Estimated by a model fitted to DFT

## tetragonal SnO2(101)/monoclinic BiVO4(110)
ML-estimated r²SCAN+rVV10 results
work of separation: 1.16 J/m²

## LiF(001) (rock salt structure)–Ca(001) interface
ML-estimated r²SCAN+rVV10 results
remark: this method failed a lab check: a work of adhesion's change between two substrates
work of separation: 0.28 J/m²

## Fm-3m Ir2P(111) on I4/mmm Ba2ZrS4(001)
ML-estimated r²SCAN+rVV10 results
remark: this method failed a lab check: work of separation
work of separation: 1.37 J/m²

## P6222 NbSi2(0001) on Fm-3m YH2(111)
ML-estimated r²SCAN+rVV10 results
work of separation: 2.34 J/m²